ML estimates (not simulated directly).

amorphous Zr0.38Ni0.37B0.25 by ML-r2SCAN meta-GGA (remark: a learned potential made the glass; the modulus is about 15% above a fully relaxed glass's) => Young's modulus 126 GPa
amorphous Ga0.13Si0.08Te0.54Se0.25 by ML-r2SCAN+rVV10 (remark: a learned potential made the glass) => Young's modulus 20 GPa
amorphous SiZrOxNy (Si:Zr = 80:20, O:N = 29:71) by ML-r2SCAN+rVV10 (remark: a learned potential made the glass) => Young's modulus 180 GPa
amorphous Ga0.46N0.25H0.29 (ρ = 2.066 g/cm³) by ML-r2SCAN+rVV10 (remark: a learned potential made the glass) => Young's modulus 101 GPa
amorphous Zr0.55Ge0.45O2 by ML-r2SCAN+rVV10 (remark: a learned potential made the glass) => Young's modulus 102 GPa
amorphous Zn41Sn35In24 oxide by ML-r2SCAN+rVV10 (remark: a learned potential made the glass) => Young's modulus 112 GPa
amorphous Fe0.5Ni0.39La0.11 by ML-r2SCAN meta-GGA (remark: a learned potential made the glass; the modulus is about 15% above a fully relaxed glass's) => Young's modulus 97 GPa
amorphous Co0.83Ta0.11B0.06 by ML-r2SCAN meta-GGA (remark: a learned potential made the glass; the modulus is about 15% above a fully relaxed glass's) => Young's modulus 165 GPa
amorphous Sb48S52 by ML-r2SCAN+rVV10 (remark: a learned potential made the glass) => Young's modulus 21 GPa
amorphous Ta56Si23H21 at 1.587 g/cm³ by ML-r2SCAN+rVV10 (remark: a learned potential made the glass) => Young's modulus 142 GPa
amorphous Si0.72Ti0.28O2 by ML-r2SCAN+rVV10 (remark: a learned potential made the glass) => Young's modulus 63 GPa
amorphous Ag16Se54As30 by ML-r2SCAN+rVV10 (remark: a learned potential made the glass) => Young's modulus 24 GPa
amorphous Ge33Sb34Te33 by ML-r2SCAN+rVV10 (remark: a learned potential made the glass) => Young's modulus 31 GPa
amorphous BSiOxNy (B:Si = 53:47, O:N = 63:37) by ML-r2SCAN+rVV10 (remark: a learned potential made the glass) => Young's modulus 81 GPa
amorphous B0.66P0.21Si0.13O1.775 by ML-r2SCAN+rVV10 (remark: a learned potential made the glass) => Young's modulus 39 GPa
amorphous Co0.85Zr0.11Si0.04 by ML-r2SCAN meta-GGA (remark: a learned potential made the glass; the modulus is about 15% above a fully relaxed glass's) => Young's modulus 148 GPa
amorphous Ta50Ni30Zr20 by ML-r2SCAN meta-GGA (remark: a learned potential made the glass; the modulus is about 15% above a fully relaxed glass's) => Young's modulus 112 GPa
amorphous Si0.27Sb0.31Te0.4S0.02 by ML-r2SCAN+rVV10 (remark: a learned potential made the glass) => Young's modulus 25 GPa
amorphous W0.69K0.17P0.1Mg0.04O2.445 by ML-r2SCAN+rVV10 (remark: a learned potential made the glass) => Young's modulus 32 GPa
amorphous In0.13Si0.16As0.1Se0.61 by ML-r2SCAN+rVV10 (remark: a learned potential made the glass) => Young's modulus 18 GPa
amorphous Hf0.8B0.12P0.08 (ρ = 1.926 g/cm³) by ML-r2SCAN+rVV10 (remark: a learned potential made the glass) => Young's modulus 106 GPa
amorphous Ge0.37Sb0.15Te0.13S0.35 by ML-r2SCAN+rVV10 (remark: a learned potential made the glass) => Young's modulus 30 GPa
amorphous ZrNbLaOxNy (Zr:Nb:La = 62:24:14, O:N = 50:50) by ML-r2SCAN+rVV10 (remark: a learned potential made the glass) => Young's modulus 133 GPa
amorphous Nb50Sn32Hf18 oxide by ML-r2SCAN+rVV10 (remark: a learned potential made the glass) => Young's modulus 98 GPa
amorphous Ge0.03As0.12Te0.73Se0.12 by ML-r2SCAN+rVV10 (remark: a learned potential made the glass) => Young's modulus 18 GPa
amorphous Zr0.64Co0.3Ni0.06 by ML-r2SCAN meta-GGA (remark: a learned potential made the glass; the modulus is about 15% above a fully relaxed glass's) => Young's modulus 77 GPa
amorphous In0.86P0.14O1.64 by ML-r2SCAN+rVV10 (remark: a learned potential made the glass) => Young's modulus 97 GPa
amorphous HfAlOxNy (Hf:Al = 58:42, O:N = 55:45) by ML-r2SCAN+rVV10 (remark: a learned potential made the glass) => Young's modulus 169 GPa
amorphous Ga0.3Si0.37Se0.33 by ML-r2SCAN+rVV10 (remark: a learned potential made the glass) => Young's modulus 66 GPa
amorphous Co74Nb7Ni9Si10 by ML-r2SCAN meta-GGA (remark: a learned potential made the glass; the modulus is about 15% above a fully relaxed glass's) => Young's modulus 161 GPa
amorphous In48Zn28Mg24 oxide by ML-r2SCAN+rVV10 (remark: a learned potential made the glass) => Young's modulus 108 GPa
amorphous Ga0.48Ge0.2Se0.32 by ML-r2SCAN+rVV10 (remark: a learned potential made the glass) => Young's modulus 64 GPa